A fitted model's guesses for real and hypothetical materials (not calculations):

Task: estimate the ML-DFT (r2SCAN) result for CaPtCu₄ (space group P6̄m2) (remark: without LO-TO splitting).
Answer: highest Γ-point phonon frequency 279 cm-1

Task: estimate the ML-r2SCAN+rVV10 result for Ca₃Cd₃Si₃Se₄S₈ (space group P1̄) (remark: without LO-TO splitting).
Answer: highest Γ-point phonon frequency 568 cm-1

Task: estimate the ML-r2SCAN+rVV10 result for KSeS5 (space group P1) (remark: without LO-TO splitting).
Answer: highest Γ-point phonon frequency 517 cm-1

Task: estimate the ML-r2SCAN+rVV10 result for HfTa₂O₆F₂ (space group P3̄m1) (remark: without LO-TO splitting).
Answer: highest Γ-point phonon frequency 920 cm-1

Q: What does ML-PBEsol+U give for Sr₂Os₇O₁₈ (space group P1̄) (remark: without LO-TO splitting)?
A: The highest Γ-point phonon frequency is 780 cm-1.

Q: What does ML-DFT (r2SCAN) give for AgAlTi₂O₆ (space group R3̄) (remark: without LO-TO splitting)?
A: The highest Γ-point phonon frequency is 752 cm-1.

Task: estimate the ML-DFT (r2SCAN) result for LiY2CuSe4 (space group P21/c) (remark: without LO-TO splitting).
Answer: highest Γ-point phonon frequency 299 cm-1

Q: What does ML-r2SCAN+U give for BaLa₂CrO₅ (space group P1) (remark: without LO-TO splitting)?
A: The highest Γ-point phonon frequency is 624 cm-1.

Task: estimate the ML-DFT (r2SCAN) result for V4Au2C2N (space group Pm) (remark: without LO-TO splitting).
Answer: highest Γ-point phonon frequency 768 cm-1

Task: estimate the ML-DFT (r2SCAN) result for Si₆Bi₂Sb₃As₄ (space group R3̄m) (remark: without LO-TO splitting).
Answer: highest Γ-point phonon frequency 442 cm-1

Q: What does ML-DFT (r2SCAN) give for MgAl₂ZnF₁₂ (space group R3m) (remark: without LO-TO splitting)?
A: The highest Γ-point phonon frequency is 684 cm-1.

Task: estimate the ML-DFT (r2SCAN) result for AgAl₇F₂₄ (space group P1̄) (remark: without LO-TO splitting).
Answer: highest Γ-point phonon frequency 745 cm-1